Surrogate-model predictions

2H-AlN, Co_i defect in the first coordination shell of B substituting for Al by ML-estimated HSE06 → pair binding energy (B_Al(0) + Co_i(+2) → B_Al–Co_i(+2)) 1.01 eV
fluorite CaF2, nearest-neighbor pair of Zr on the Ca site and Mg at a Ca site by ML-estimated HSE06 → stabilization energy of the pair in Mg_Ca(0) + Zr_Ca(-1) → Mg_Ca–Zr_Ca(-1) 0.35 eV
monoclinic HfO2 (P21/c), W_Hf substitutional defect as a nearest neighbour of one C atom in place of a host O atom by surrogate HSE06 (remark: shallow levels aren't counted) → +6/+4 level, VBM-referenced 2.02 eV
theta-Al2O3, Cl substituting for O next to one Cu atom in an interstitial position by surrogate HSE06 → binding energy (positive if they attract) (Fermi level at the valence band's top) -1.05 eV